{"compound": "ScTiRu4AlSi", "space_group": "P4/mmm, no. 123", "method": "ML-DFT (r2SCAN)", "volumetric mass density [g/cm³]": 8.23}
{"compound": "K2LiGaAs2", "space_group": "Ibam, no. 72", "method": "ML-r2SCAN+rVV10", "volumetric mass density [g/cm³]": 3.46}
{"compound": "Li2MgSiTe2S2", "space_group": "Pc, no. 7", "method": "ML-DFT (r2SCAN)", "volumetric mass density [g/cm³]": 3.17}
{"compound": "SrNH", "space_group": "Pnma", "method": "ML-DFT (r2SCAN)", "volumetric mass density [g/cm³]": 4.08}